A fitted model's guesses for materials that may not exist:

| formula | symmetry | method | optical anisotropy Δn |
|---|---|---|---|
| TeSeO5 | P-1 | ML-r2SCAN and r2SCAN+rVV10 | 0.266 |
| Na2Mn2S3 | C2/c, no. 15 | ML-r2SCAN | 0.129 |
| Fe31O48 | R3, no. 146 | ML-HSE06, on the structure from r2SCAN+U, of the electrons alone, at long wavelengths | 0.076 |
| MgAl2GeN4 | I-42m, no. 121 | ML-r2SCAN | 0.030 |
| K2RuI6 | C2/m, no. 12 | ML-HSE06 | 0.134 |
| RhCO3 | R-3c, no. 167 | ML-HSE06 | 0.218 |
| IrAsSe | P2_13, no. 198 | ML-r2SCAN | 0.000 |
| Cu2InBS4 | R-3, no. 148 | ML-HSE06 | 0.041 |
| Na3Bi3TiS8 | R-3m, no. 166 | ML-HSE06 | 0.918 |
| SrNi2O4 | I4_1/a, no. 88 | ML-r2SCAN | 0.400 |
| Tl5Se2I | I4/mcm, no. 140 | ML-r2SCAN and r2SCAN+rVV10 | 0.055 |
| SrAl2Sn2O8 | P-1 | ML-HSE06 | 0.042 |
| K2Ti4WO12 | Pna2_1, no. 33 | ML-r2SCAN+U and HSE06 | 0.107 |
| YGaTe2P4Se3 | P-1 | ML-r2SCAN and r2SCAN+rVV10 | 0.535 |
| K2Lu2In2W4O19 | C2, no. 5 | ML-r2SCAN, of the electrons alone, at long wavelengths | 0.072 |
| Ca2GaPaO6 | Aem2, no. 39 | ML-r2SCAN+U and HSE06 | 0.039 |
| Ga3HgRhO7 | P63/mmc | ML-r2SCAN+U and HSE06 | 0.150 |
| Ruddlesden-Popper Sr2MnO4 | - | ML-r2SCAN+U and HSE06 | 0.089 |
| MnNF | C2/m, no. 12 | ML-HSE06 | 0.889 |
| GePtSn | F-43m, no. 216 | ML-HSE06 | 0.008 |
| CdCo2(PO4)2 | P2_1/c, no. 14 | ML-r2SCAN+U and HSE06 | 0.033 |
| CdCaCrF7 | Pnma, no. 62 | ML-HSE06 | 0.023 |
| Pr3Zr2O7Cl3 | P2_1, no. 4 | ML-HSE06 | 0.037 |
| FeCuO4 | P2/c, no. 13 | ML-HSE06 | 0.700 |